ML-r2SCAN predicts that the Mg-Ti-Ir compound MgTi₂Ir₃ in P3̄m1 has an estimated band gap of 0.0 eV.
ML-DD-RSH-CAM predicts that Nb at the Y position in CaY₂S₄ (calcium yttrium sulfide) in Pnma (remark: further charges may be stable) has a transition level above valence band (+1/0) of 1.9 eV.
ML-r2SCAN+rVV10 predicts that the (111) disodium hexachloropalladate surface in Fm3̄m (from the bulk band edges) has an ionization energy of 7.6 eV.
ML-r2SCAN gives a neutral missing B atom in LaPdB₃ (lanthanum palladium boride) in P2₁/m (B-rich limit) a formation energy of 1.1 eV.
ML-r2SCAN+rVV10 predicts that the K₃P (0001) (P6₃/mmc)/AlAs (110) (F4̄3m) interface (remark: this method failed a lab check) has a work of separation of 0.4 J/m².
ML-r2SCAN gives VSc6Ga in P4/mmm a bulk modulus of 64 GPa.
ML-r2SCAN+rVV10 predicts that a (112̄3)-oriented surface of Na₄CoIr₃S₈ (sodium cobalt iridium sulfide) in R3̄m has a surface energy of 1.0 J/m².
ML-r2SCAN predicts that Na₂AlTaO₅ (sodium aluminum tantalum oxide) in Pnma has a formation energy of -2.8 eV per atom.